Estimates for ideal, clean interfaces

Task: estimate the ML-estimated r²SCAN+rVV10 result for rhombohedral InSe(0001)/BaB2O4(11-20).
Answer: W_sep 0.3 J m-2

Q: What does ML-estimated r²SCAN+rVV10 give for Pd(100)/V3Sn(100)?
A: The W_sep is 4.4 J m-2.

Q: What does ML-estimated r²SCAN+rVV10 give for SrGeTeO6(11-20)/SrCuAs(10-12)?
A: The W_sep is 1.9 J m-2.

Q: What does ML-estimated r²SCAN+rVV10 give for Ta(110)/hexagonal GaN(11-20) (remark: this method failed a lab check: work of separation)?
A: The W_sep is 3.2 J m-2.

Q: What does ML-estimated r²SCAN+rVV10 give for Ac(111)/Zr(0001)?
A: The W_sep is 2.3 J m-2.

Q: What does ML-estimated r²SCAN+rVV10 give for BaSi2O5(100)/AlSb(111)B?
A: The W_sep is 0.9 J m-2.

Task: estimate the ML-estimated r²SCAN+rVV10 result for I41/amd Sn(100) on P42/mnm TiO2(100) (remark: this method failed a lab check: work of separation).
Answer: W_sep 0.5 J m-2

Task: estimate the ML-estimated r²SCAN+rVV10 result for Hf2Ge(112)/CaGeN2(101) (remark: this method failed a lab check: work of separation).
Answer: W_sep 3.4 J m-2

Task: estimate the ML-estimated r²SCAN+rVV10 result for Fm-3m Au(111) on P63/mmc CuAlO2(11-20) (remark: this method failed a lab check: work of separation).
Answer: W_sep 1.1 J m-2

Task: estimate the ML-estimated r²SCAN+rVV10 result for Nb3Ge(100)/tetragonal HfO2(100) (remark: this method failed a lab check: work of separation).
Answer: W_sep 2.6 J m-2

Q: What does ML-estimated r²SCAN+rVV10 give for MgB4(001)/InPS4(100)?
A: The W_sep is 1.8 J m-2.

Q: What does ML-estimated r²SCAN+rVV10 give for CrB4(100)/Ar(110) (remark: this method failed a lab check: work of separation)?
A: The W_sep is 0.2 J m-2.

Task: estimate the ML-estimated r²SCAN+rVV10 result for P42/mnm CoGa3(111) on Pm-3m RuAl(100).
Answer: W_sep 4.8 J m-2

Task: estimate the ML-estimated r²SCAN+rVV10 result for Fm-3m TiC(100) on P63/mmc Mg(0001).
Answer: W_sep 1.7 J m-2

Task: estimate the ML-estimated r²SCAN+rVV10 result for Pmmn Cu3Sn(001) on F-43m BeTe(100) (remark: this method failed a lab check: work of separation).
Answer: W_sep 0.9 J m-2

Task: estimate the ML-estimated r²SCAN+rVV10 result for P63/mmc MnSb(10-10) on Ia-3 Mg3P2(110) (remark: this method failed a lab check: work of separation).
Answer: W_sep 1.3 J m-2